Output of a DFT surrogate for known or invented materials (not first-principles results)

| crystal | space group | case | method | result |
|---|---|---|---|---|
| (10-13) Hf2Tc3Ga surface | P6_3/mmc, #194 | - | ML-RPBE | adsorption energy of H by RPBE -0.78 eV |
| (100) TaAl5 surface | P4/nmm, #129 | - | ML-DFT-r2SCAN | adsorption energy of H by r2SCAN -0.55 eV |
| (001) Zr3TaN4 surface | P4/mmm, #123 | - | ML-DFT-r2SCAN | adsorption energy of F by r2SCAN -2.50 eV |
| SrGeO3 (strontium metagermanate) | Pbca, #61 | (001) face | an ML model of the study of adsorption in HSE06+D4 (starting from r2SCAN's structures) | adsorption energy of OH by HSE06+D4 2.14 eV |
| Ge8Si | I4/mmm | (102) surface | an ML model of the study of adsorption in HSE06 (starting from r2SCAN's structures) | adsorption energy of H2O by HSE06 -0.66 eV |
| (114) Nb2Co2GaSb surface | I-42d, #122 | - | an ML model of the study of adsorption in HSE06 (starting from r2SCAN's structures) | adsorption energy of H by HSE06 -1.18 eV |
| (100) LaYPdCu surface | F-43m, #216 | - | an ML model of the study of adsorption in HSE06 (starting from r2SCAN's structures) | adsorption energy of CO by HSE06 -1.95 eV |
| Mn4Al5Ge3 | R-3m | (11-23) surface | an ML model of the study of adsorption in HSE06+D4 (starting from r2SCAN's structures) | adsorption energy of F by HSE06+D4 -1.69 eV |